Approximate values from a learned model (not calculations):

Q: What does ML-HSE06 hybrid DFT give for monoclinic C6H9NO5S (No. 4)?
A: The sub-bandgap reflectance is 0.056.

Task: estimate the ML-r2SCAN meta-GGA result for monoclinic Ni9Au2O13 (No. 8).
Answer: cohesive energy (E_coh) 4.5 eV per atom